Machine-learning estimates, not calculations

monoclinic Pd<sub>5</sub>B<sub>2</sub>(201) on top of orthorhombic GeSe(100) by ML-r2SCAN+rVV10 (remark: this method failed a lab check: work of separation) → work of separation 1.51 J/m²
film of Ag₂BaSnSe₄ (001) (I222) on Cd₂GeAs₄ (001) (Pnma) by ML-r2SCAN+rVV10 → work of separation 0.55 J/m²
P63/mmc Re(0001) on F-43m CdTe(111)B by ML-r2SCAN+rVV10 (remark: this method failed a lab check: work of separation) → work of separation 1.77 J/m²
Pd(001)/rhenium diboride-structured ReB<sub>2</sub>(10−10) by ML-r2SCAN+rVV10 (remark: this method has passed no lab check, and failed one on pairs that react) → work of separation 4.78 J/m²